At the ML-r2SCAN+rVV10 level, Fddd Sc2S3 (001) on Pm-3n Nb3Sn (111) (remark: this method failed a lab check) shows a work of separation per unit area of 2.21 J/m². At the ML-r2SCAN+rVV10 level, Pnma K2SO4 (010) on Fd-3m C (111), coincidence cell 2 (remark: this method failed a lab check) shows a work of separation per unit area of 1.13 J/m². At the ML-r2SCAN+rVV10 level, I4/mcm Ta2B (001) on P4/nmm SnO (001) (remark: this method failed a lab check) shows a work of separation per unit area of 1.87 J/m². At the ML-r2SCAN+rVV10 level, Pm-3m ZrRh3 (111) on I4/mmm SnF4 (001) (remark: this method failed a lab check) shows a work of separation per unit area of 1.23 J/m². At the ML-r2SCAN+rVV10 level, P63/mmc Ru (10-11) on P-3m1 Ag2F (01-11) (remark: this method failed a lab check) shows a work of separation per unit area of 2.33 J/m². According to ML-r2SCAN+rVV10, P4/nmm AgLaOS (102) on Pm-3m SrTl (111) (remark: this method failed a lab check) has a work of separation per unit area of 1.29 J/m². At the ML-r2SCAN+rVV10 level, Fd-3m C (100) on I4/mmm TiGa3 (001) (remark: this method failed a lab check) shows a work of separation per unit area of 4.69 J/m². At the ML-r2SCAN+rVV10 level, Imma MgB7 (001) on Pnnm RuP2 (010) (remark: this method failed a lab check) shows a work of separation per unit area of 2.56 J/m². At the ML-r2SCAN+rVV10 level, Fm-3m Al (111) on Cmc21 Al4CO4 (110) (remark: this method failed a lab check) shows a work of separation per unit area of 0.91 J/m². According to ML-r2SCAN+rVV10, I4/mmm WSi2 (110) on P3112 V6C5 (0001) (remark: this method failed a lab check) has a work of separation per unit area of 4.87 J/m². At the ML-r2SCAN+rVV10 level, I4/mcm SrS2 (100) on Pna21 CdP2 (010) (remark: this method failed a lab check) shows a work of separation per unit area of 0.79 J/m². According to ML-r2SCAN+rVV10, P6/mmm TaB2 (10-11) on R-3m CuRhO2 (01-12) (remark: this method failed a lab check) has a work of separation per unit area of 2.20 J/m². According to ML-r2SCAN+rVV10, Pnma PdGe(011) on C2/m Zn2V2O7(110), fit 2 (remark: this method failed a lab check) has a work of separation per unit area of 0.73 J/m². At the ML-r2SCAN+rVV10 level, Pm-3m Sr3BiN (110) on C2/c Y2SiO5 (20-1) (remark: this method failed a lab check) shows a work of separation per unit area of 1.01 J/m². According to ML-r2SCAN+rVV10, Fm-3m MnS (100) on Fm-3m ZrO2 (110) (remark: this method failed a lab check) has a work of separation per unit area of 1.28 J/m². At the ML-r2SCAN+rVV10 level, Pnma CaSnO3 (100) on P63/m Si3N4 (10-10) (remark: this method failed a lab check) shows a work of separation per unit area of 2.65 J/m².